triclinic ScAlFe2Ir2O12 (P-1, #2) by ML-r2SCAN+U and HSE06 => static dielectric constant 31
monoclinic Hf2In2O7 (P21/m, #11) by ML-HSE06 => static dielectric constant 26
triclinic C2Br9N4NaO3S (P-1, #2) by ML-r2SCAN and r2SCAN+rVV10 => static dielectric constant 4.9
rhombohedral ErCu3S3 (R-3, #148) by ML-r2SCANh => static dielectric constant 14